{"formula": "P6₃/mmc Hf₃Al₃C₅(0001) on a Pm3̄m TlBr(110) substrate", "xc": "ML-r2SCAN+rVV10", "remark": "this method failed a lab check", "separation work [J/m²]": 1.30}
{"formula": "amorphous Al₀.₄₆Hf₀.₃Si₀.₂₄O₁.₇₇", "xc": "ML-r2SCAN+rVV10", "remark": "a learned potential made the glass", "Young's modulus [GPa]": 124}
{"formula": "Rh", "sg": "No. 225", "case": "dilute solid solution of zirconium", "xc": "ML-r2SCAN", "solution energy relative to the elemental solute [eV]": -2.34}
{"formula": "Nb(110) on AlPO₄(101̄2)", "xc": "ML-r2SCAN+rVV10 with HSE06 band edges", "electron injection barrier [eV]": 2.69}
{"formula": "ordered Sr₁.₅Ca₁.₅GaSb₁.₅As₁.₅", "sg": "No. 2", "xc": "ML-r2SCAN", "hole effective mass [mₑ]": 0.37}
{"formula": "H₂₂C₁₆Br₆NCl", "sg": "No. 9", "xc": "ML-r2SCAN+rVV10", "hole effective mass [mₑ]": 12.1}
{"formula": "ordered KNaSe₀.₅S₀.₅", "sg": "No. 99", "xc": "ML-r2SCAN", "me* [mₑ]": 0.30}
{"formula": "amorphous As₂₂Ga₈Ge₂₃Se₃₆Te₁₁", "xc": "an ML model of a learned potential", "density [g/cm3]": 4.69}